Machine-learning estimates for materials that may not exist (not first-principles results).

At the ML-r2SCAN level, tetragonal Si4Ni18Sb5Pd9 (space group P4/mmm) shows an elastic tensor component C13 of 152 GPa.
According to ML-r2SCAN, Sc4Ir3Zn (space group R-3m) has an elastic tensor component C13 of 99 GPa.